Machine-learning estimates, not calculations

Compound; System; Theory; Pair binding energy for a Fermi level at the host's own trapped hole's level [eV]
polar orthorhombic HfO2; nearest-neighbor pair of tellurium replacing an oxygen atom and lutetium at a hafnium site; estimated HSE06; 1.43